Surrogate-model predictions

Calculations on Re(0001) on Ti-ended Ti2SC(0001) (211 MAX structure) with ML-estimated r²SCAN+rVV10 (remark: this method has passed no lab check, and failed one on pairs that react) yield a reversible work per unit area to separate the interface into two free surfaces of 5.09 J/m².
Calculations on P21/m TaSe3(001) on P2/c YTaO4(001) with ML-estimated r²SCAN+rVV10 (remark: this method failed a lab check: work of separation) yield a work per unit area to separate the interface into two free surfaces of 0.34 J/m².
With ML-estimated r²SCAN+rVV10, we obtain for AgLaOS(102) covered by SrMg2Bi2(0001) a work per unit area to separate the interface into two free surfaces of 1.04 J/m².
Calculations on Lu2Ti2O7(100) covered by Pd(100) with ML-estimated r²SCAN+rVV10 (remark: this method failed a lab check: work of separation) yield a work per unit area to separate the interface into two free surfaces of 1.08 J/m².